Machine-learning estimates, not calculations

film of tetragonal MoO2(001) on orthorhombic TiSi(110) / surrogate r2SCAN+rVV10 / separation work: 2.28 J/m²
film of tetragonal CuInS2(101) on cubic CdSe(110) / surrogate r2SCAN+rVV10 / separation work: 0.71 J/m²
film of hexagonal MnSb(10-10) on hexagonal MoP(10-11) / surrogate r2SCAN+rVV10 / separation work: 2.25 J/m²
Pm-3m Sc3InN(100) on F-43m Li2AgSb(100) / surrogate r2SCAN+rVV10 (remark: this method failed a lab check: work of separation) / separation work: 1.89 J/m²
film of hexagonal Ru7B3(10-10) on orthorhombic Ni2Si(100) / surrogate r2SCAN+rVV10 / separation work: 4.36 J/m²
film of cubic Nb(111) on cubic YPt2(111) / surrogate r2SCAN+rVV10 / separation work: 3.82 J/m²
film of tetragonal Zr2Ni(110) on hexagonal Mg(0001) / surrogate r2SCAN+rVV10 / separation work: 2.18 J/m²
film of orthorhombic PtGe(001) on tetragonal AgAuF4(100) / surrogate r2SCAN+rVV10 (remark: this method failed a lab check: work of separation) / separation work: 1.98 J/m²
PdSi(111)–Bi(0001) interface / surrogate r2SCAN+rVV10 (remark: this method has passed no lab check, and failed one on pairs that react) / ideal work of separation (W_sep): 1 J/m²
Fd-3m CoCr2O4(110) on Pm-3m CsBr(110) / surrogate r2SCAN+rVV10 / separation work: 0.53 J/m²
Fm-3m Cu(111) on Fm-3m Rb2PtCl6(111) / surrogate r2SCAN+rVV10 (remark: this method failed a lab check: work of separation) / separation work: 0.84 J/m²
film of orthorhombic IrSi(011) on tetragonal K2PtCl4(201) / surrogate r2SCAN+rVV10 (remark: this method failed a lab check: work of separation) / separation work: 0.5 J/m²
film of hexagonal BaAg5(10-10) on orthorhombic Si2CN4(100) / surrogate r2SCAN+rVV10 (remark: this method failed a lab check: work of separation) / separation work: 1.5 J/m²
Pm-3m VTc(111) on P3121 Te(10-10) / surrogate r2SCAN+rVV10 (remark: this method failed a lab check: work of separation) / separation work: 3.18 J/m²
film of monoclinic Nb2O5(100) on rhombohedral KTbS2(10-14) / surrogate r2SCAN+rVV10 / separation work: 0.6 J/m²
film of cubic LiZn(100) on cubic BaNbO3(100) / surrogate r2SCAN+rVV10 / separation work: 1.75 J/m²
P-4m2 Si3Ge(110) [diamond structure (100)] on Fd-3m La2Sn2O7(100) / surrogate r2SCAN+rVV10 / separation work: 4.27 J/m²
film of cubic Ni(111) on rhombohedral KSmS2(0001) / surrogate r2SCAN+rVV10 (remark: this method failed a lab check: work of separation) / separation work: 0.36 J/m²
Rh(111) on Cu2O(111) (cuprite structure) / surrogate r2SCAN+rVV10 (remark: this method failed a lab check: a work of adhesion's change between two substrates) / ideal work of separation (W_sep): 2.31 J/m²
P2/c ScNbO4(010) on P41212 SiO2(001) / surrogate r2SCAN+rVV10 / separation work: 2.81 J/m²
film of hexagonal Lu(0001) on tetragonal Mo2B(001) / surrogate r2SCAN+rVV10 / separation work: 3.83 J/m²
Cmcm ScSi(010) on R-3m CdCN2(01-12) / surrogate r2SCAN+rVV10 (remark: this method failed a lab check: work of separation) / separation work: 1.6 J/m²
P-3m1 SnS2(0001) on I-42m Cu2CdSiTe4(001) / surrogate r2SCAN+rVV10 / separation work: 0.32 J/m²
film of cubic Ta(110) on hexagonal Ti3Al(10-10) / surrogate r2SCAN+rVV10 / separation work: 4.28 J/m²